Within ML-DFT-r2SCAN, a single Ti ↔ Cr site swap in C7 Cr4 Ti3 (space group F-43m) (charge: 0) is found to have an antisite pair formation energy (nearby sites) of 0.0 eV.